Estimates, from a fitted model

# ML-estimated heat of formation [eV/atom]; ML-estimated thermal conductivity κ [W/(cm K)]; ML-estimated Vickers hardness [GPa]; ML-estimated modulus of rigidity [GPa]; ML-estimated Debye temperature [K]
La$_2$AsI$_2$: -1.74, 0.067, 1.6, 13, 155
Cr$_2$In$_2$Pb$_4$Se$_2$O$_{17}$: -1.45, 0.0115, 3.0, 28, 265
TiAu3: -0.33, 0.222, 2.7, 49, 218
ZrC$_2$: -0.48, 0.331, 19, 110, 640
Mn$_{2.59}$Al$_{0.012}$Ga$_{0.228}$O$_4$: -2.03, 0.0359, 10, 58, 508
Pr2Cr9B6MoC2: -0.36, 0.090, 13, 120, 563
Na$_5$Mg$_3$InSe$_3$O$_{16}$: -1.90, 0.0200, 3.5, 34, 430
CoTe: -0.20, 0.151, 3.4, 43, 266
ZrN$_2$: -1.27, 0.271, 23, 170, 712
Ge$_6$C$_3$O$_2$: -0.21, 0.113, 9, 41, 362
GeCu: 0.00, 0.53, 3.8, 46, 330
PdP (No. 194): -0.49, 0.190, 5.9, 46, 285
TlCu0.4Ag0.6Se: -0.27, 0.00294, 0.78, 13, 136
CsH$_2$F$_3$: -2.17, 0.0100, 0.63, 5.7, 172
N$_{16.42}$Ge$_2$Si$_2$: 0.22, 0.086, 5.2, 19, 392
AgIO$_2$F$_2$: -0.85, 0.00429, 1.4, 10, 162
La4Mn: -0.01, 0.0258, 0.9, 16, 157
In$_{0.06}$As$_{1.94}$S$_3$: -0.19, 0.0153, 0.42, 11, 199
SrCe0.9Y0.1O2.975: -3.53, 0.0313, 6.8, 56, 406
RuSn$_3$: -0.18, 0.068, 3.6, 42, 251
Ca$_3$B$_4$: -0.34, 0.122, 8, 49, 584
Ni$_3$As: -0.32, 0.135, 4.6, 54, 327
Dy$_{0.4}$Ho$_{0.6}$I$_3$ (No. 148): -1.58, 0.0066, 0.8, 9, 119
AlBr$_4$: -1.19, 0.0101, 0.54, 3.6, 108